Sc(0001)/layered boron nitride-structured BN(0001) stack | ML-r²SCAN+rVV10 (remark: this method failed a lab check) | work of separation 0.75 J/m²
Sc₃NbFe₄Ru₂Be₂ (Cm, monoclinic) | ML-BEEF-vdW | predicted band gap 0.00 eV